Estimates from a network trained on simulations for known or invented materials (not simulated directly):

Q: What does ML-r2SCAN+rVV10 give for a stack of two V$_{2}$Te$_{2}$O$_{7}$F$_{2}$ monolayers (remark: this method failed a lab check)?
A: The separation work is 0.795 J/m^2.